{"compound": "a-Sc0.7Er0.3O1.5/1L MoS2", "method": "ML-r2SCAN with hybrid band edges", "remark": "a learned potential made the glass; this method failed a lab check; 4f levels left out", "electron tunneling barrier [eV]": 3.11}
{"compound": "a-Ca0.7Nb0.3O1.45/Si", "method": "ML-r2SCAN with hybrid band edges", "remark": "a learned potential made the glass; this method failed a lab check", "electron tunneling barrier [eV]": 1.06}
{"compound": "a-As0.6Ta0.4O2.5/GaN", "method": "ML-r2SCAN with hybrid band edges", "remark": "a learned potential made the glass; this method failed a lab check", "electron tunneling barrier [eV]": 1.58}
{"compound": "a-Ca0.6Zr0.4O1.4/GaAs", "method": "ML-r2SCAN with hybrid band edges", "remark": "a learned potential made the glass; this method failed a lab check", "electron tunneling barrier [eV]": 1.86}
{"compound": "a-Nb0.8P0.2O2.5/GaN", "method": "ML-r2SCAN with hybrid band edges", "remark": "a learned potential made the glass; this method failed a lab check", "electron tunneling barrier [eV]": 0.96}
{"compound": "amorphous Y0.6Ca0.4Se1.11N0.12 on monolayer MoS2", "method": "ML-r2SCAN with hybrid band edges", "remark": "a learned potential made the glass; this method failed a lab check", "electron tunneling barrier [eV]": 2.19}
{"compound": "a-Ta0.8Nb0.2O1.52N0.65/4H-SiC", "method": "ML-r2SCAN with hybrid band edges", "remark": "a learned potential made the glass; this method failed a lab check", "electron tunneling barrier [eV]": -0.42}
{"compound": "a-Tm0.9Zn0.1O1.45/InAs", "method": "ML-r2SCAN with hybrid band edges", "remark": "a learned potential made the glass; this method failed a lab check; 4f levels left out", "electron tunneling barrier [eV]": 3.00}